{"formula": "SrMnSi2O6", "sg": "C2/c", "case": "at 300 K", "xc": "ML-r2SCAN+U", "volumetric heat capacity at constant volume [MJ/(m³ K)]": 2.37}
{"formula": "monoclinic Ba₂GdSm₂O₆Cl", "sg": "P2₁/m", "case": "T = 300 K", "xc": "ML-DFT (r2SCAN)", "volumetric heat capacity at constant volume [MJ/(m³ K)]": 1.94}
{"formula": "tetragonal Bi₂DyO₄F", "sg": "P4/mmm", "case": "T = 300 K", "xc": "ML-DFT (r2SCAN)", "volumetric heat capacity at constant volume [MJ/(m³ K)]": 2.30}
{"formula": "monoclinic Nd₂Ge₂O₇", "sg": "C2/m", "case": "T = 300 K", "xc": "ML-DFT (r2SCAN)", "volumetric heat capacity at constant volume [MJ/(m³ K)]": 2.07}
{"formula": "FrZn(HSeO3)2Br", "sg": "P2/c", "case": "at 300 K", "xc": "ML-DFT (r2SCAN)", "volumetric heat capacity at constant volume [MJ/(m³ K)]": 1.69}
{"formula": "monoclinic TiAgSbO₅", "sg": "C2/c", "case": "T = 300 K", "xc": "ML-DFT (r2SCAN)", "volumetric heat capacity at constant volume [MJ/(m³ K)]": 2.48}
{"formula": "monoclinic Au₉SnNa₇Ba₃SeS₁₁", "sg": "C2/m", "case": "T = 300 K", "xc": "ML-r2SCAN+rVV10", "volumetric heat capacity at constant volume [MJ/(m³ K)]": 1.55}
{"formula": "hexagonal Y₂SiHgS₆", "sg": "P6₃/mmc", "case": "T = 300 K", "xc": "ML-DFT (r2SCAN)", "volumetric heat capacity at constant volume [MJ/(m³ K)]": 1.55}